Surrogate-model predictions

ML-r2SCAN+rVV10 gives Pnma PtGe(001) on P4/mmm TaRu(110) a work of interfacial separation of 3.63 J/m².

ML-r2SCAN+rVV10 predicts that Nb(100) [Im-3m] on SnF4(001) [I4/mmm] (remark: this method failed a lab check: work of separation) has a work of interfacial separation of 2.89 J/m².

ML-r2SCAN+rVV10 gives PtIn2(110) [Fm-3m] on BaTiO3(110) [P4mm] (remark: this method failed a lab check: work of separation) a work of interfacial separation of 0.82 J/m².

ML-r2SCAN+rVV10 predicts that P-62m CaAgP(10-10) on Fm-3m PbS(100) has a work of interfacial separation of 1.15 J/m².

ML-r2SCAN+rVV10 predicts that ZnSnAs2(100) [I-42d] on NaInSe2(10-14) [R-3m] has a work of interfacial separation of 0.65 J/m².

ML-r2SCAN+rVV10 predicts that NbGa3(101) [I4/mmm] on LuPd(100) [Pm-3m] has a work of interfacial separation of 3.06 J/m².

ML-r2SCAN+rVV10 gives Li(100) [Im-3m] on Hf5Te4(110) [I4/m] a work of interfacial separation of 0.93 J/m².

ML-r2SCAN+rVV10 predicts that Ca3AsN(110) [Pnma] on CdCl2(0001) [R-3m] has a work of interfacial separation of 0.29 J/m².

ML-r2SCAN+rVV10 predicts that TaIr3(100) [Pm-3m] on ZrGe2(001) [Cmcm] has a work of interfacial separation of 4.37 J/m².

ML-r2SCAN+rVV10 predicts that the Au(111)–tugarinovite-structured WO2(100) interface (remark: this method has passed no lab check, and failed one on pairs that react) has a work of separation (WoS) of 1.35 J/m².

ML-r2SCAN+rVV10 gives NiMnSb(111) [F-43m] on ZrO2(110) [Fm-3m] (remark: this method failed a lab check: work of separation) a work of interfacial separation of 2.13 J/m².

ML-r2SCAN+rVV10 predicts that CrB(111) [Cmcm] on RbHoSe2(10-11) [R-3m] (remark: this method failed a lab check: work of separation) has a work of interfacial separation of 0.86 J/m².